Estimated by a model fitted to DFT

Within ML-estimated r2SCAN+rVV10, TiAl (001) [P4/mmm] grown on Cu2HgGeS4 (103) [I-42m] (remark: this method failed a lab check: work of separation) is found to have a work of separation W_sep of 4.16 J m-2.

Within ML-estimated r2SCAN+rVV10, Cmc21 Zn2PN3(100) on Pnna BiNbO4(010) is found to have a work of separation W_sep of 0.88 J m-2.